Values estimated by a neural network for possibly hypothetical materials.

Task: estimate the ML-r2SCAN result for Pt3In4 (#166).
Answer: bulk over shear modulus 4.86

Task: estimate the ML-r2SCAN+SOC result for Tl3TaTe2S2 (#42).
Answer: valence spin splitting 21.82 meV